Y2C3Sb (Cm, monoclinic), (31-1) surface | ML-r²SCAN+rVV10 | γ_surf: 0.88 J/m2
KMg3GeAs (P4/nmm, tetragonal), (111) surface | ML-r²SCAN | IP: 2.97 eV
non-crystalline AsTeS (atomic ratio As:Te:S = 17:54:29) | ML-HSE (remark: a learned potential made the glass) | estimated energy gap excluding band tails: 1.47 eV
FeS2(100) [Pa-3] on top of SrHCl(001) [P4/nmm] | ML-r²SCAN+rVV10 with HSE06 band edges | VBO (FeS2 relative to SrHCl): 0.99 eV
film of Os(0001) on Ti-terminated Ti3AlC2(0001) | ML-r²SCAN+rVV10 (remark: this method failed a lab check) | W_sep: 5.91 J/m2
BiSbO4 (Cmcm, orthorhombic), V_Bi^0, under bismuth-rich conditions | ML-r²SCAN | ΔE_f: 7.13 eV
AgFe2AlTe4 (I-42m, tetragonal), H_i, Δμ at the growth limit of lowest defect ΔH_f | ML-r²SCAN+rVV10 with HSE06 band edges (remark: further charges may be stable) | defect formation energy with E_F halfway between the VBM and CBM: 1.40 eV
SiS2 (I2_12_12_1, orthorhombic), (100) surface | ML-r²SCAN+rVV10 | IP: 6.45 eV